Estimates for ideal, clean interfaces

compound; method; remark; result
rhombohedral Sb₂Te₃(0001) with a cubic GaP(110) overlayer; estimated r2SCAN+rVV10; -; ideal work of separation (W_sep) 0.28 J/m2
Fm-3m Pd(100) on I4/mmm Pt2Si(101); estimated r2SCAN+rVV10; -; ideal work of separation (W_sep) 3.26 J/m2
Pm-3m NdCd(111) on Fd-3m Si(100); estimated r2SCAN+rVV10; this method failed a lab check: work of separation; ideal work of separation (W_sep) 2.75 J/m2
orthorhombic ScGe(010) with a L12 TmIn₃(110) overlayer; estimated r2SCAN+rVV10; -; ideal work of separation (W_sep) 1.61 J/m2
I-4 Zr3Te(110) on Pm-3m Ca3SnO(110); estimated r2SCAN+rVV10; this method failed a lab check: work of separation; ideal work of separation (W_sep) 1.49 J/m2
V(110) deposited on B-terminated YB₂(0001) (aluminium diboride type); estimated r2SCAN+rVV10; this method has passed no lab check, and failed one on pairs that react; separation work 7.02 J/m2
hexagonal Re(0001) with a tetragonal CuMnAs(100) overlayer; estimated r2SCAN+rVV10; -; ideal work of separation (W_sep) 3.67 J/m2
orthorhombic La₂TiO₅(100) with a cubic RbF(100) overlayer; estimated r2SCAN+rVV10; -; ideal work of separation (W_sep) 0.82 J/m2
TiAl(101) deposited on Si-terminated La₂SiO₅(010) (X1 oxyorthosilicate type); estimated r2SCAN+rVV10; this method failed a lab check: a work of adhesion's change between two substrates; separation work 1.19 J/m2
tetragonal LaCuOSe(102) with a tetragonal MnGa(001) overlayer; estimated r2SCAN+rVV10; this method failed a lab check: work of separation; ideal work of separation (W_sep) 1.68 J/m2
Fm-3m Ir(110) on I4/mcm Fe2B(101); estimated r2SCAN+rVV10; -; ideal work of separation (W_sep) 4.7 J/m2
wurtzite CuI(112̄0) with a hexagonal TaB₂(101̄2) overlayer; estimated r2SCAN+rVV10; this method failed a lab check: work of separation; ideal work of separation (W_sep) 1.57 J/m2
orthorhombic LaGaO₃(110) with a hexagonal LaZn₅(0001) overlayer; estimated r2SCAN+rVV10; this method failed a lab check: work of separation; ideal work of separation (W_sep) 1.31 J/m2
body-centered cubic Mo(110) with an orthorhombic Nb₃B₄(001) overlayer; estimated r2SCAN+rVV10; -; ideal work of separation (W_sep) 4.71 J/m2
trigonal SrGeTeO₆(112̄2) with a cubic K₂O(111) overlayer; estimated r2SCAN+rVV10; -; ideal work of separation (W_sep) 0.78 J/m2
hexagonal NbN(101̄0) with a cubic HoTe(100) overlayer; estimated r2SCAN+rVV10; -; ideal work of separation (W_sep) 1.66 J/m2
cubic GaAs(110) with a hexagonal TaSi₂(101̄0) overlayer; estimated r2SCAN+rVV10; this method failed a lab check: work of separation; ideal work of separation (W_sep) 1.77 J/m2
Ni(001) deposited on YSi(010) (CrB type); estimated r2SCAN+rVV10; this method has passed no lab check, and failed one on pairs that react; separation work 3.19 J/m2
Pnnm PtO2(010) on R-3m La2GeI2(0001); estimated r2SCAN+rVV10; -; ideal work of separation (W_sep) 0.29 J/m2
P6/mmm BaAg5(11-21) on P63/mmc Lu(10-10); estimated r2SCAN+rVV10; -; ideal work of separation (W_sep) 2.18 J/m2
P63/mmc Be(0001) on Cmcm DyCl3(021); estimated r2SCAN+rVV10; this method failed a lab check: work of separation; ideal work of separation (W_sep) 0.32 J/m2
tetragonal LaOBr(001) with a L21 Co₂MnSn(100) overlayer; estimated r2SCAN+rVV10; this method failed a lab check: work of separation; ideal work of separation (W_sep) 0.71 J/m2
tetragonal ZrSiS(001) with a hexagonal CrSb(0001) overlayer; estimated r2SCAN+rVV10; -; ideal work of separation (W_sep) 0.98 J/m2
orthorhombic BiNbO₄(010) with a hexagonal MoN(112̄0) overlayer; estimated r2SCAN+rVV10; this method failed a lab check: work of separation; ideal work of separation (W_sep) 1.86 J/m2